Approximate values from a learned model for materials that may not exist (not simulated directly)

According to ML-r2SCAN+rVV10 with HSE06 band edges, P21212 Pd7Se4(100) on R-3m BaSiF6(10-10) (remark: this method failed a lab check) has a φBn of 4.39 eV.
At the ML-r2SCAN+rVV10 with HSE06 band edges level, orthorhombic WP2(021) on hexagonal Sc2O2S(0001) (remark: this method failed a lab check) shows a φBn of 1.24 eV.
According to ML-r2SCAN+rVV10 with HSE06 band edges, Im-3m Mo(110) on Pn-3m Ag2O(100) (remark: this method failed a lab check) has a φBn of 0.04 eV.
According to ML-r2SCAN+rVV10 with HSE06 band edges, I41md NbAs(103) on Pnma Sr2Si(001) (remark: this method failed a lab check) has a φBn of 0.43 eV.
At the ML-r2SCAN+rVV10 with HSE06 band edges level, cubic PaN(100) on cubic ScPtSb(100) (remark: this method failed a lab check) shows a φBn of 0.76 eV.
According to ML-r2SCAN+rVV10 with HSE06 band edges, cubic LaMg3(110) on orthorhombic Ca2Si(001) (remark: this method failed a lab check) has a φBn of 0.38 eV.
At the ML-r2SCAN+rVV10 with HSE06 band edges level, cubic Cu3Au(111) on hexagonal BN(0001), coincidence cell 2 (remark: this method failed a lab check) shows a φBn of 3.12 eV.
At the ML-r2SCAN+rVV10 with HSE06 band edges level, cubic Cu(100) on monoclinic Ga2S3(010) (remark: this method failed a lab check) shows a φBn of 1.33 eV.
At the ML-r2SCAN+rVV10 with HSE06 band edges level, orthorhombic ZrSi(111) on orthorhombic PbBr2(100) (remark: this method failed a lab check) shows a φBn of 0.96 eV.
At the ML-r2SCAN+rVV10 with HSE06 band edges level, hexagonal Pd2Si(10-10) on orthorhombic Zn2PN3(100) (remark: this method failed a lab check) shows a φBn of 2.28 eV.
According to ML-r2SCAN+rVV10 with HSE06 band edges, cubic TbMg(110) on cubic BAs(110), coincidence cell 3 (remark: this method failed a lab check; 4f levels left out) has a φBn of 1.28 eV.
At the ML-r2SCAN+rVV10 with HSE06 band edges level, hexagonal Ru(10-11) on MgP2(100) [Pna2_1] (remark: this method failed a lab check) shows a φBn of 0.82 eV.
At the ML-r2SCAN+rVV10 with HSE06 band edges level, hexagonal AlB2(10-11) on orthorhombic Sc2Te3(001) (remark: this method failed a lab check) shows a φBn of 0.15 eV.
At the ML-r2SCAN+rVV10 with HSE06 band edges level, cubic Nb(110) on cubic AlSb(111)B (remark: this method failed a lab check) shows a φBn of 1.05 eV.
According to ML-r2SCAN+rVV10 with HSE06 band edges, hexagonal CoSn(10-10) on cubic CuCl(110) (remark: this method failed a lab check) has a φBn of 1.35 eV.
At the ML-r2SCAN+rVV10 with HSE06 band edges level, R-3m Sb(0001) on P-31m PbSb2O6(10-12) (remark: this method failed a lab check) shows a φBn of 0.69 eV.
According to ML-r2SCAN+rVV10 with HSE06 band edges, cubic Na(100) on orthorhombic Sb2Se3(101), coincidence cell 2 (remark: this method failed a lab check) has a φBn of 0.09 eV.
According to ML-r2SCAN+rVV10 with HSE06 band edges, W(110) [Pm-3n] on cubic CdTe(110) (remark: this method failed a lab check) has a φBn of 0.06 eV.
According to ML-r2SCAN+rVV10 with HSE06 band edges, P4/mmm MnPt(001) on P42/mnm TiO2(101) (remark: this method failed a lab check) has a φBn of 0.53 eV.
At the ML-r2SCAN+rVV10 with HSE06 band edges level, cubic Ag(111) on rhombohedral GaBO3(10-14) (remark: this method failed a lab check) shows a φBn of 1.73 eV.
At the ML-r2SCAN+rVV10 with HSE06 band edges level, cubic TiRe(110) on SiO2(001) [P4_12_12] (remark: this method failed a lab check) shows a φBn of 3.05 eV.
At the ML-r2SCAN+rVV10 with HSE06 band edges level, Im-3m Cr(100) on I41/amd TbPO4(100) (remark: this method failed a lab check; 4f levels left out) shows a φBn of 2.82 eV.
At the ML-r2SCAN+rVV10 with HSE06 band edges level, tetragonal FePd(100) on cubic YNiSb(110) (remark: this method failed a lab check) shows a φBn of 0.18 eV.
According to ML-r2SCAN+rVV10 with HSE06 band edges, hexagonal V2AlC(0001) on monoclinic Ga2O3(100), coincidence cell 2 (remark: this method failed a lab check) has a φBn of -0.03 eV.